Estimates, from a fitted model

# ML-estimated bulk modulus [GPa]; ML-estimated Young's modulus [GPa]; ML-estimated volume per atom [Å³]; ML-estimated characteristic Debye temperature [K]
Cd1 K2 Si1: 18 22.9 34.1 196
Ta$_{0.94}$W$_{0.06}$B: 310 525 11.19 574
O7 Si1 Te1 Zn2: 110 130 11.80 440
LuP2Pt2: 170 148 16.02 245
Sr2CaP2: 41 60 29.2 283
Cr1 O8 V4 (P6$_3$/mmc): 190 208 10.02 580
Bi$_2$TeI$_{0.85}$Cl$_{0.15}$ (C2/m): 34 31.2 36.1 126
Sc0.85Zr0.15F3.3: 69 108 14.97 466
Cd$_{0.5}$Co$_{0.5}$Se: 52 47.8 23.5 194
AlO3Sb: 42 92 13.90 382
Cr1 Sn12: 54 59 25.7 186
Mo2 O7 Si1: 50 103 12.91 428
La1 Mn5: 70 102 17.05 292
Ir$_{0.4}$Mo$_{0.6}$: 310 366 14.89 399
Mo6 Se8 Sn1: 59 61 21.1 209
Sr2MgS2Cl2: 47 65 24.5 308
Co1 In2 Se4: 37 45.2 25.9 194
Ca3V2(SiO4)3: 150 208 10.93 676
Gd2 Re2 S7: 90 107 19.83 296
Cu$_{0.1}$Ag$_{0.9}$I (F-43m): 26 18.2 33.0 108
AgScTe2: 47 54 26.8 184
I8 W2 Zr1: 12 18.9 38.3 109
Ir3 O10 Sr4: 160 139 13.14 340
MnNi2: 150 201 11.90 426